Machine-learning estimates, not calculations

estimated HSE06 predicts that a complex of an interstitial Ni atom and a Ge vacancy in rutile germania has a binding energy (neutral defects, isolated defects minus complex) of 5.77 eV.
ML-estimated HSE06 predicts that a complex of a substitutional N impurity at the O site and a substitutional Cu impurity at the Si site in low quartz (silica) has a binding energy (neutral defects, isolated defects minus complex) of 3.2 eV.
ML-HSE06 predicts that a complex of a substitutional P impurity at the Zr site and a substitutional Al impurity at the Zr site in m-zirconium dioxide (remark: shallow levels aren't counted) has a donor ionization energy (0/1+) of 4.35 eV.
ML-HSE06 predicts that Ta hopping between interstitial positions in hexagonal lanthana (P3̄m1, no. 164) (q=+5) has a migration barrier of 1.73 eV.
ML-estimated HSE06 predicts that a complex of a substitutional Sr impurity at the Be site and a substitutional B impurity at the Be site in bromellite (beryllium oxide) has a binding energy (B_{Be}′′′ + Sr_{Be}′′ → (B_{Be}–Sr_{Be})′′′′′, isolated defects minus complex) of 1.01 eV.
ML-predicted HSE06 predicts that vacancy-mediated Mo diffusion on the In sublattice in bixbyite indium(III) oxide (Ia3̄, no. 206) (q=-3) has a migration barrier of 2.8 eV.
surrogate HSE06 predicts that a complex of a substitutional W impurity at the Zn site and a substitutional Li impurity at the Zn site in sphalerite zinc selenide has a binding energy (Li_{Zn}′ + W_{Zn}× → (Li_{Zn}–W_{Zn})′, isolated defects minus complex) of 0.07 eV.
ML-estimated HSE06 predicts that a complex of a substitutional Ga impurity at the Si site and a substitutional Fe impurity at the Si site in 4H-silicon carbide (P6₃mc, no. 186) (remark: shallow levels aren't counted) has an E(2−/1−) - E_VBM of 1.78 eV.
estimated HSE06 gives a complex of an interstitial Li atom and an interstitial Cr atom in diamond cubic silicon a binding energy (neutral defects, isolated defects minus complex) of 0.34 eV.
estimated HSE06 predicts that a complex of an interstitial Na atom and a substitutional Sn atom in diamond-cubic germanium (Fd3̄m, no. 227) has a binding energy (neutral defects, isolated defects minus complex) of 0.04 eV.
ML-predicted HSE06 gives a complex of a substitutional Ni impurity at the Si site and a substitutional Na impurity at the Ge site in zincblende SiGe (ordered alloy structure) (remark: shallow levels aren't counted) an E(2−/1−) - E_VBM of 0.8 eV.
ML-HSE06 predicts that Lu on Hf's site next to Te on O's site in HfO2 (Pca21) (remark: shallow levels aren't counted) has an E_CBM - E(3−/1−) of 0.35 eV.